Estimated by a model fitted to DFT

At the surrogate r2SCAN+rVV10 level, a face-centered cubic Pt(100)/orthorhombic Pd<sub>3</sub>B(001) junction shows a W<sub>sep</sub> of 3.6 J m⁻².
At the surrogate r2SCAN+rVV10 level, a cubic Si(110)/monoclinic Lu<sub>2</sub>WO<sub>6</sub>(001) junction shows a W<sub>sep</sub> of 1.9 J m⁻².
According to surrogate r2SCAN+rVV10, a TiO<sub>2</sub>(101) [I4<sub>1</sub>/amd]/spinel MgSc<sub>2</sub>S<sub>4</sub>(110) junction has a W<sub>sep</sub> of 0.8 J m⁻².
At the surrogate r2SCAN+rVV10 level, a tetragonal Cu<sub>2</sub>WS<sub>4</sub>(001)/orthorhombic Sr<sub>2</sub>Sn(001) junction shows a W<sub>sep</sub> of 0.7 J m⁻².
According to surrogate r2SCAN+rVV10, K(110) bonded to V<sub>2</sub>C(110) (ζ-Fe2N structure) (remark: this method has passed no lab check, and failed one on pairs that react) has a W<sub>sep</sub> of 1 J m⁻².
According to surrogate r2SCAN+rVV10, a B1 NdTe(100)/orthorhombic ScGe(111) junction has a W<sub>sep</sub> of 1.1 J m⁻².
At the surrogate r2SCAN+rVV10 level, P-6m2 LiPd(0001) on P6/mmm FeSn(0001) shows a W<sub>sep</sub> of 3.2 J m⁻².
According to surrogate r2SCAN+rVV10, P63/mmc LaSeF(10-12) on R-3m Sb2Te3(0001) has a W<sub>sep</sub> of 0.4 J m⁻².